Neural-network predictions for possibly hypothetical materials (not first-principles results):

TiSnRuO6 in P42nm | ML-r2SCAN+U | density: 6.1 g/cm³
KAuF4 in C2/c, evaluated at temperature T = 300 K | ML-r2SCAN | median speed (heat carriers): 1.4 km/s
Sc4NbCo5 in P4/mmm | ML-r2SCAN | Debye temperature: 444 K
Ca2Zr3O8 in C2/m | ML-HSE06 | volume: 14 Å³/atom
NiIr2S6 in C2/m | ML-r2SCAN+rVV10 | permittivity at 633 nm (ε1): 9
Fe2O9Cu in P4/mmm | ML-r2SCAN | log moment slope with log volume: 0.2
Mg2InSn2 in P4/mbm | ML-r2SCAN | interband ε2 (1 eV): 53
KAlVF6 in P312 | ML-r2SCAN+U and HSE06 | largest shear d: 2.1 pC/N
La6In5Ga in Cmmm | ML-r2SCAN | absorption of a small sphere in water (700 to 1350 nm): 3.8 μm²/μm³
BaTe2H24C8S5I9 in P-1 | ML-r2SCAN+rVV10 | cohesive energy: 3.4 eV/atom
CaSnSe in Cmcm | ML-r2SCAN+rVV10 | absorption of a small sphere in water (700 to 1350 nm): 5.2 μm²/μm³
RbCuMgSe2 in Cmme | ML-r2SCAN+rVV10 | hole mass (along c): 1.7 m_e
Y4CoPt3 in Pmm2 | ML-r2SCAN | Curie Weiss temperature: 378 K
GdHSe in P-6m2 | ML-r2SCAN and r2SCAN+rVV10 | ionic permittivity: 7
Ca4RhGa in C2/c | ML-r2SCAN | Debye temperature of the mean phonon frequency: 250 K
Co9O10 (1-11) surface in P-1, from the bulk band edges | ML-r2SCAN+U | electron affinity: 3.9 eV
TiV3Mg4 in Pmmm | ML-r2SCAN | volume: 18 Å³/atom
La4NAsS2 in P2/m | ML-r2SCAN | resistivity times mean free path along worst axis: 29 ×10⁻¹⁶ Ω m²
Co5Ga in P4/mmm | ML-r2SCAN | resistivity times mean free path along best axis: 8 ×10⁻¹⁶ Ω m²
Cs2AuBi in Cmme | ML-r2SCAN shifted to the HSE06 gap | efficiency of an ideal solar cell 0.5 μm thick by direct absorption: 23 %
Li2CuSiS4 in I-4 | ML-r2SCAN | mean interband ε2 from 800 to 2500 nm: 4
Hg7BiSO42F15 in Pmn21 | ML-r2SCAN+rVV10 shifted to the HSE06 gap | refractive index at 589 nm: 1.8
Co2FeSi(110) with a RhTe(10-10) overlayer | ML-r2SCAN+rVV10 | shortest distance across: 2.5 Å
Tl4GeO4 in P-1, evaluated at temperature T = 300 K | ML-r2SCAN | isochoric heat capacity: 1.8 MJ/(m³ K)